Crystal	Space group	Theory	Result
LaY2AsIr	Cmcm	ML-r2SCAN+rVV10	energy of the lowest-lying plasmon 13.1 eV
Lu2MgMnO6 (lutetium magnesium manganese oxide)	R-3, No. 148	ML-HSE06	RI 2.13